Output of a DFT surrogate for possibly hypothetical materials (not simulated directly).

Within ML-DFT-r2SCAN, MoRhPt6 (C2/m) is found to have a plasma frequency of 3.86 eV.